Approximate values from a learned model for possibly hypothetical materials (not first-principles results)

Crystal, Symmetry, Functional, Remark, Result
"amorphous iron-germanium-boron (59 at.% Fe, 11 at.% Ge and 30 at.% B)", -, ML-r2SCAN meta-GGA, a learned potential made the glass, energy of formation ΔEf 0.02 eV atom⁻¹
"iridium-zirconium-phosphorus amorphous alloy (63 at.% Ir, 23 at.% Zr and 14 at.% P)", -, ML-r2SCAN meta-GGA, a learned potential made the glass, mass density (ρ) 14.00 g/cm3
junction between Hg0.1875Zn0.3125Cd0.5S and GaAs on a (001) GaAs substrate, -, ML-HSE06 + SOC, this method failed a lab check, band offset VBM(Hg0.1875Zn0.3125Cd0.5S) − VBM(GaAs) -1.23 eV
SrPbMo2O8, I-4, ML-HSE06 hybrid DFT, -, estimated band-gap energy 4.09 eV
Cr(SO4)F, P-1, ML-r²SCAN+U, -, incompressibility 63 GPa
Al3CuLa2Na2O9, Amm2, ML-HSE06 hybrid DFT, -, estimated band-gap energy 3.33 eV
AsCuGeTe, P2/m, ML-r²SCAN+rVV10, -, estimated band-gap energy 0.00 eV
AgIn5Se8, I-4, ML-DD-r²SCANH with spin-orbit coupling, -, estimated band-gap energy 1.44 eV